ML-r²SCAN+rVV10 gives amorphous Si0.39Se0.35S0.2Sb0.06 (remark: a learned potential made the glass) an E_form of -0.3 eV atom⁻¹.
ML-DFT (r2SCAN) gives crystalline Hf3AlC4 on amorphous ZrO2 (remark: a learned potential made the glass) a work of separation with slabs frozen at the interface geometry of 3.8 J/m².
an ML model of a dielectric-dependent hybrid + SOC gives the KSb0.25Ta0.75O3/LaLuO3 heterojunction on KTaO3(001) (remark: this method failed a lab check) an electron barrier from KTa0.75Sb0.25O3 into LaLuO3 of 3.2 eV.
ML-hybrid DFT (HSE06) predicts that Ni2V3Li5O10 [P1] has an estimated energy band gap of 2.3 eV.
ML-DFT (r2SCAN) gives Li3VO4 (lithium orthovanadate) [P4122] a bulk modulus B of 83 GPa.
ML-hybrid DFT (HSE06) predicts that Cl on N's site in ScNCl [Pmmn] (remark: further charges may be stable) has an acceptor ionization energy (0/-) of 1.6 eV.
ML-r²SCAN+rVV10 gives TiAg3NaSe4 [P-43m] (temperature: 300) a lattice contribution to the thermal conductivity at 300 K (directional average, single isotope per element, r2SCAN + BTE) of 0.6 W m-1 K-1.
ML-r²SCAN+rVV10 gives Xe(100)/KYS2(0001), fit 2 (remark: this method failed a lab check) a work of interfacial separation of 0.1 J/m².
ML-DFT (r2SCAN) predicts that SnLuCl7 [P21] has an εs of 5.8.
ML-HSE06 + SOC predicts that InAs0.5625P0.4375/In0.875Al0.125As0.1875Sb0.8125 on InAs0.25P0.75(001) (remark: this method failed a lab check) has a hole barrier from InAs0.5625P0.4375 into In0.875Al0.125As0.1875Sb0.8125 of -1.0 eV.
ML-DFT (r2SCAN) gives the Ga2Zr4Y6CN8(021) surface [P212121] an electron work function of 2.7 eV.
ML-r²SCAN+rVV10 with HSE06 band edges predicts that Al(111) (Fd-3m) covered by HoRh(110) (remark: this method failed a lab check; 4f levels left out) has an n-SBH of 0.6 eV.